Machine-learning estimates, not calculations

Within surrogate HSE06, a nearest-neighbor $\mathrm{K_{La}}$–$\mathrm{Ge_{La}}$ pair in hexagonal La$_{2}$O$_{3}$ (remark: shallow levels aren't counted) is found to have an ε(-1/-3) − E$_{v}$ of 3.67 eV.
Within ML-HSE06, a nearest-neighbor $\mathrm{Mg_{Hf}}$–$\mathrm{Br_{O}}$ pair in polar orthorhombic HfO$_{2}$ in Pca2$_{1}$, no. 29 (remark: shallow levels aren't counted) is found to have an ε(+3/+1) − E$_{v}$ of 0.84 eV.
A nearest-neighbor $\mathrm{La_{Sn}}$–$\mathrm{Ga_{Sn}}$ pair in α-SnO was studied in ML-HSE06 (remark: shallow levels aren't counted), where its ε(0/-2) − E$_{v}$ equals 0.6 eV.
Within ML-estimated HSE06, a nearest-neighbor $\mathrm{Na_{i}}$–$\mathrm{Sr_{Zr}}$ pair in monoclinic ZrO$_{2}$ (remark: shallow levels aren't counted) is found to have an ε(+1/-1) − E$_{v}$ of 1.16 eV.
Within ML-HSE06, a nearest-neighbor $\mathrm{Si_{Ge}}$–$\mathrm{Lu_{Ge}}$ pair in hexagonal GeO$_{2}$ (remark: shallow levels aren't counted) is found to have an ε(0/-1) − E$_{v}$ of 1.91 eV.
A nearest-neighbor $\mathrm{Va_{O}}$–$\mathrm{Ta_{Zr}}$ pair in monoclinic ordered Hf$_{0.5}$Zr$_{0.5}$O$_{2}$ in Pc, no. 7 (ordered mixed crystal) was studied in estimated HSE06 (remark: shallow levels aren't counted), where its ε(-3/-5) − E$_{v}$ equals 5.51 eV.
A nearest-neighbor $\mathrm{Ti_{Si}}$–$\mathrm{Mn_{Si}}$ pair in beta-Si$_{3}$N$_{4}$ in P6$_{3}$/m, no. 176 was studied in ML-HSE06 (remark: shallow levels aren't counted), where its ε(-1/-2) − E$_{v}$ equals 3.26 eV.
Within ML-estimated HSE06, a nearest-neighbor $\mathrm{Nb_{Al}}$–$\mathrm{Ag_{Al}}$ pair in wurtzite AlN in P6$_{3}$mc, no. 186 (remark: shallow levels aren't counted) is found to have an ε(-1/-2) − E$_{v}$ of 4.85 eV.
A nearest-neighbor $\mathrm{K_{i}}$–$\mathrm{Co_{i}}$ pair in diamond cubic Si in Fd$\bar{3}$m, no. 227 was studied in surrogate HSE06 (remark: shallow levels aren't counted), where its ε(+2/+1) − E$_{v}$ equals 0.76 eV.
A nearest-neighbor $\mathrm{Na_{i}}$–$\mathrm{P_{Ga}}$ pair in beta-Ga$_{2}$O$_{3}$ in C2/m, no. 12 was studied in ML-predicted HSE06 (remark: shallow levels aren't counted), where its ε(+3/+1) − E$_{v}$ equals 3.22 eV.
A nearest-neighbor $\mathrm{Si_{C}}$–$\mathrm{Mg_{Si}}$ pair in 4H-SiC was studied in estimated HSE06 (remark: shallow levels aren't counted), where its ε(+3/+2) − E$_{v}$ equals 0.17 eV.
Within ML-estimated HSE06, Si on Ga's site next to Sr on Ga's site in wurtzite GaN in P63mc (remark: shallow levels aren't counted) is found to have an ε(+1/0) − E$_{v}$ of 0.39 eV.
Within ML-estimated HSE06, a nearest-neighbor $\mathrm{Na_{i}}$–$\mathrm{Be_{Sn}}$ pair in rutile SnO$_{2}$ (remark: shallow levels aren't counted) is found to have an ε(+2/+1) − E$_{v}$ of 0.12 eV.
Within estimated HSE06, a nearest-neighbor $\mathrm{Va_{B}}$–$\mathrm{Li_{B}}$ pair in cubic BN (remark: shallow levels aren't counted) is found to have an ε(-3/-4) − E$_{v}$ of 3.76 eV.
Within ML-predicted HSE06, Ge on Al's site next to Sn on Al's site in α-Al2O3 in R-3c (remark: shallow levels aren't counted) is found to have an ε(-2/-4) − E$_{v}$ of 7.93 eV.
Na on W's site next to interstitial Cr in 2H-WSe2 in P63/mmc was studied in surrogate HSE06 (remark: shallow levels aren't counted), where its ε(+1/0) − E$_{v}$ equals 0.13 eV.